{"formula": "hexagonal C(0001) contact to La2SiO5(010)", "xc": "ML-r²SCAN+rVV10 with HSE06 band edges", "remark": "this method failed a lab check", "electron barrier [eV]": 3.96}
{"formula": "amorphous Si23.2B6.1P4.4O66.4", "xc": "ML-r²SCAN with HSE06's shift", "remark": "a learned potential made the glass; this method failed a lab check", "estimated Tauc gap [eV]": 8.01}